Rough figures, taken from calculations and perturbed at random

We ran approximate DFT-HSE06 on the complex formed by a Sc substitutional on Hf and a Zr substitutional on Hf in monoclinic hafnium oxide and found that its association energy for neutral defects (> 0 is attractive) is 0.37 eV.